Surrogate-model predictions

crystal & method & remark & result \\
\hline
P63/mcm Nb5N6(0001) on P63/mmc Ti(10-11) & estimated r2SCAN+rVV10 & - & work of separation per unit area 5.52 J/m2 \\
Fm-3m VN(100) on Pm-3m Ti3InN(100) & estimated r2SCAN+rVV10 & - & work of separation per unit area 4.83 J/m2 \\
fcc Pd (110) on a tetragonal SnO$_2$ (101) substrate & estimated r2SCAN+rVV10 & this method failed a lab check: work of separation & work of separation per unit area 1.96 J/m2 \\
fcc Th (111) on a hexagonal TaSi$_2$ (0001) substrate & estimated r2SCAN+rVV10 & - & work of separation per unit area 3.24 J/m2 \\
TiO$_2$ (110) (brookite structure)/Pt (001) interface & estimated r2SCAN+rVV10 & this method failed a lab check: a work of adhesion's change between two substrates & interface separation energy 1.07 J/m2 \\
Im-3m Fe(110) on Pm-3m Ti3AlN(111) & estimated r2SCAN+rVV10 & - & work of separation per unit area 5.07 J/m2 \\
Cu3Au(111) on Ga2O3(100) (β-gallia structure) & estimated r2SCAN+rVV10 & this method failed a lab check: a work of adhesion's change between two substrates & interface separation energy 0.75 J/m2 \\
monoclinic Ga$_4$GeO$_8$ (20$\bar{1}$) on a rhombohedral Ba$_2$PCl (01$\bar{1}$2) substrate & estimated r2SCAN+rVV10 & - & work of separation per unit area 0.79 J/m2 \\
hexagonal Hf (10$\bar{1}$0) on a cubic LaSb (100) substrate & estimated r2SCAN+rVV10 & - & work of separation per unit area 2 J/m2 \\
cubic Ir$_3$Ge$_7$ (100) on a stannite Cu$_2$CdSnTe$_4$ (001) substrate & estimated r2SCAN+rVV10 & this method failed a lab check: work of separation & work of separation per unit area 1.11 J/m2 \\
C15 MgCu$_2$ (111) on a wurtz-stannite AgCd$_2$GaS$_4$ (010) substrate & estimated r2SCAN+rVV10 & this method failed a lab check: work of separation & work of separation per unit area 1.32 J/m2 \\
B2 PrMg (100) on an orthorhombic Nb$_2$C (100) substrate & estimated r2SCAN+rVV10 & - & work of separation per unit area 2.96 J/m2 \\
orthorhombic Ru$_5$Si$_3$ (010) on an orthorhombic TlF (001) substrate & estimated r2SCAN+rVV10 & this method failed a lab check: work of separation & work of separation per unit area 1.01 J/m2 \\
monoclinic Nb$_6$C$_5$ (11$\bar{1}$) on an α-Ti$_3$AlC$_2$ (0001) substrate & estimated r2SCAN+rVV10 & - & work of separation per unit area 3.95 J/m2 \\
Cmcm ZrGe2(010) on Pm-3m CsPbCl3(110) & estimated r2SCAN+rVV10 & this method failed a lab check: work of separation & work of separation per unit area 0.67 J/m2 \\
defect chalcopyrite ZnIn$_2$Te$_4$ (100) on a tetragonal AgInS$_2$ (101) substrate & estimated r2SCAN+rVV10 & - & work of separation per unit area 0.55 J/m2 \\
N-terminated TaN (10$\bar{1}$2) (tungsten carbide structure)/Pb (111) interface & estimated r2SCAN+rVV10 & this method has passed no lab check, and failed one on pairs that react & interface separation energy 0.98 J/m2 \\
I4/mcm Ir3Si(001) on Pnma HfSi(210) & estimated r2SCAN+rVV10 & - & work of separation per unit area 5.06 J/m2 \\
corundum-type Mg$_4$Nb$_2$O$_9$ (0001) on a cubic InAs (111)A substrate & estimated r2SCAN+rVV10 & - & work of separation per unit area 0.8 J/m2 \\
monoclinic MoO$_2$ (100) on a tetragonal XeF$_2$ (101) substrate & estimated r2SCAN+rVV10 & this method failed a lab check: work of separation & work of separation per unit area 2.87 J/m2 \\
bcc V (110) on a tetragonal Mo$_2$B (001) substrate & estimated r2SCAN+rVV10 & - & work of separation per unit area 5.62 J/m2 \\
Pm-3m Ca3BiN(110) on I-42d CuInS2(110) & estimated r2SCAN+rVV10 & - & work of separation per unit area 1.1 J/m2 \\
trigonal Ti$_2$O (0001) on a rock-salt InTe (111) substrate & estimated r2SCAN+rVV10 & - & work of separation per unit area 2.51 J/m2 \\
orthorhombic BaAg$_2$ (112) on an orthorhombic RuSb$_2$ (010) substrate & estimated r2SCAN+rVV10 & this method failed a lab check: work of separation & work of separation per unit area 1.38 J/m2 \\
hexagonal MoC (10$\bar{1}$0) on a cubic PbSe (100) substrate & estimated r2SCAN+rVV10 & this method failed a lab check: work of separation & work of separation per unit area 1.05 J/m2 \\
tetragonal SrHCl (001) on a tetragonal AgLaOS (001) substrate & estimated r2SCAN+rVV10 & - & work of separation per unit area 0.51 J/m2 \\
fcc Pt (111) on a L12 ThRh$_3$ (111) substrate & estimated r2SCAN+rVV10 & - & work of separation per unit area 4 J/m2 \\
monoclinic Ta$_2$Te$_3$ (20$\bar{1}$) on an orthorhombic Fe$_3$C (010) substrate & estimated r2SCAN+rVV10 & - & work of separation per unit area 1.55 J/m2 \\
tetragonal FePt (100) on an orthorhombic Ba$_2$ZnBi$_2$ (011) substrate & estimated r2SCAN+rVV10 & this method failed a lab check: work of separation & work of separation per unit area 1.98 J/m2 \\
trigonal Ti$_3$O (10$\bar{1}$0) on a hexagonal TaB$_2$ (0001) substrate & estimated r2SCAN+rVV10 & - & work of separation per unit area 4.59 J/m2 \\
P-3m1 Sb2Te(0001) on Pm-3m ZrRh3(111) & estimated r2SCAN+rVV10 & - & work of separation per unit area 2.12 J/m2 \\
P-3m1 MgI2(0001) on F-43m BeTe(111)B & estimated r2SCAN+rVV10 & - & work of separation per unit area 0.17 J/m2 \\